# Output of a DFT surrogate (not simulated directly)

I4/mmm SnF4(001) on I4/mmm Ba4As2O(001) was studied in ML-r2SCAN+rVV10 with HSE06 band edges, where its valence band lineup (SnF4 measured from Ba4As2O) equals -5.4 eV.

Within ML-r2SCAN+rVV10, a rhombohedral Bi2Se3(0001)/hexagonal WC(11-20) stack (remark: this method failed a lab check) is found to have a work of separation of 1.8 J/m2.

amorphous B52Y25Si23 oxide was studied in ML-r2SCAN with HSE06's shift (remark: a learned potential made the glass; this method failed a lab check), where its estimated Tauc gap equals 6.7 eV.

The (10-1) surface plane of CrCo4O9 (P2/c, No. 13) (from the bulk band edges) was studied in ML-r2SCAN+U, where its ionisation energy equals 7.0 eV.

Within ML-r2SCAN, the (113) surface of Sc6AuGe (P4/mmm) is found to have a surface energy per unit area of 1.3 J/m2.

Within ML-r2SCAN, the (103) surface plane of SrMg5Pt2 (Immm, No. 71) is found to have an E_ads of H2O (r2SCAN) of -0.8 eV.

V_Li migration in Li4CrPaO6 (C2, No. 5) (ion charge: 1, path: the easiest) was studied in ML-r2SCAN on a learned potential's paths, where its barrier height for migration equals 0.6 eV.

Within ML-r2SCAN, the barium–hydrogen anti-site defect pair in Ba3Sc2H2O5 (P-1, No. 2) (charge: 0) is found to have a defect formation energy E_form of a closely spaced antisite pair of 3.7 eV.

Within ML-r2SCAN+rVV10, C4H12AgCsN2O8S4 (C2/c, No. 15) is found to have a valence-band hole effective mass of 12 m_0.

Within ML-LDA, Sc4HfW4 (R-3m) is found to have an elastic shear modulus of 51 GPa.

Within ML-r2SCAN, Mg2YSbO6 (R3, No. 146) (remark: without LO-TO splitting) is found to have a top zone-centre optical mode of 701 1/cm.

Within ML-r2SCAN, InSbS (Pnma) is found to have an elastic shear modulus of 14 GPa.

the interface of GaAsSb (31.25% Sb) with In0.1875Al0.0625Ga0.75As0.5Sb0.5, coherently strained to (001)-oriented InP was studied in ML-HSE06 + SOC (remark: this method failed a lab check), where its valence band lineup (GaAs0.6875Sb0.3125 measured from In0.1875Al0.0625Ga0.75As0.5Sb0.5) equals -0.1 eV.

Within ML-r2SCAN+rVV10, a-Ge46Sb18Se8Te28 (remark: a learned potential made the glass) is found to have a Young modulus of 35 GPa.

Within ML-r2SCAN, CaZnN (P4/nmm, No. 129) is found to have an elastic shear modulus of 49 GPa.

Within ML-r2SCAN and r2SCAN+rVV10, Sr7CaMg16Sb16 (Ima2) is found to have an ε_s of 17.

Sr4Fe2S4I5 (I4/m, No. 87) was studied in ML-r2SCAN+rVV10 (remark: without LO-TO splitting), where its top zone-centre optical mode equals 390 1/cm.

ZrTa3O6 (R-3) (temperature: 300) was studied in ML-r2SCAN, where its isotopically pure average lattice thermal conductivity at room temperature (r2SCAN, BTE) equals 12 W m-1 K-1.

RhSi on a Cd2SeTe(110) substrate was studied in ML-r2SCAN, where its interfacial energy equals 1.3 J/m2.

V5Si3 on an AlGaAs2(001) substrate was studied in ML-r2SCAN, where its interfacial energy equals 1.5 J/m2.

RhSi on a Cd2SeTe(001) substrate was studied in ML-r2SCAN, where its interfacial energy equals 1.3 J/m2.

Within ML-r2SCAN+rVV10 with HSE06 band edges, R-3m Sb2Te3(0001) on I-42d ZnCN2(100) is found to have a valence band lineup (Sb2Te3 measured from ZnCN2) of 1.6 eV.

Within ML-r2SCAN+rVV10 with HSE06 band edges, the α-Pt2Si(112)/tetragonal Rb2HgO2(001) interface (remark: this method failed a lab check) is found to have an n-SBH of 2.8 eV.

Within an ML model of a dielectric-dependent hybrid + SOC, the interface of β-Al1.25In0.5Ga0.25O3 with β-AlIn0.5Ga0.5O3, coherently strained to (010)-oriented β-Al0.75Ga1.25O3 (remark: this method failed a lab check) is found to have a valence band lineup (β-Al1.25In0.5Ga0.25O3 measured from β-AlIn0.5Ga0.5O3) of -0.1 eV.